About these data: all values are estimated by a machine-learned model of the named method and are neither calculated nor measured. Some random noise has been added.

The trap binding energy (last interstitial only, all species neutral, positive if trapped) that ML-HSE06 hybrid DFT assigns to the defect in elemental silicon-I made by adding the Nb_i defect to the Be4V cluster is about 2.4 eV.
The ML-HSE06 hybrid DFT prediction for the binding energy (positive = bound) for neutral pair from neutral constituents of the Nb-Zn pair (Nb<sub>W</sub>–Zn<sub>i</sub>) in 2H-tungsten disulfide (P6<sub>3</sub>/mmc) is 1.5 eV.
Question: For Ag(001) on Sr-terminated SrHfO3(010) with 7.5 silicon atoms per square nanometre between them (remark: not checked against measurements), what is the interfacial work of separation (both surfaces relaxed, impurity retained by the one that binds it more strongly) in ML-r2SCAN meta-GGA? Answer: 0.9 J m⁻².
Question: For the Ag(111)/VSi2(11-21) interface after the addition of 5.7 atoms of chlorine per square nanometre (remark: not checked against measurements), what is the relaxed film-substrate work of separation in ML-r2SCAN meta-GGA? Answer: about 0.26 J m⁻².
For a layer of Cr(110) on a substrate of β-silicon nitride-structured Si3N4(10-10) with 9.1e14 atoms/cm² of hydrogen sandwiched between them (remark: this method failed its lab check), ML-r2SCAN+rVV10 gives the work of separation (relaxed separated slabs minus the joined interface, per unit area, with the impurity on its preferred side) as about 2.1 J m⁻².
The ML-r2SCAN+rVV10 functional places the interfacial work of separation (both surfaces relaxed, impurity retained by the one that binds it more strongly) for a film of In(101) on corundum-structured Al2O3(0001) with an amount of nitrogen equivalent to 1.17 ML at the interface (remark: this method failed a lab check: a work of adhesion's change between two substrates) at 1.2 J m⁻².
ML-r2SCAN meta-GGA predicts the interfacial work of separation (both surfaces relaxed, impurity retained by the one that binds it more strongly) for the Sn(100)/ReB2(11-20) stack with carbon impurities at 7.1e14 cm⁻² between the layers (remark: not checked against measurements) to be 1.00 J m⁻².
ML-HSE06 hybrid DFT puts the E_bind (isolated defects minus complex) for neutral defects for the (La(Si)–Ti(Si)) defect complex in silicon-I at 2.6 eV.
Turning to the dopant-decorated vacancy Ga3V in diamond-cubic germanium, the ML-HSE06 hybrid DFT total association energy (energy released when the vacancy and all dopants come together, all species neutral) amounts to 1.69 eV.
For the TiAl(101)/polar orthorhombic hafnia-structured HfO2(110) interface after the addition of an amount of hydrogen equivalent to 0.45 ML (remark: not checked against measurements), the ML-r2SCAN meta-GGA work of separation after relaxation is 1.19 J m⁻².
Property: binding energy of the complex (positive if bound) for neutral defects; system: Pd on Si's site next to interstitial Zr in diamond cubic Si (Fd-3m); ML-HSE06 hybrid DFT value: about 2.1 eV.
ML-HSE06 hybrid DFT puts the binding energy (positive if they attract) (between neutral defects) for Au on Si's site next to interstitial F in zinc-blende SiGe (F-43m, an ordered alloy) at 0.9 eV.
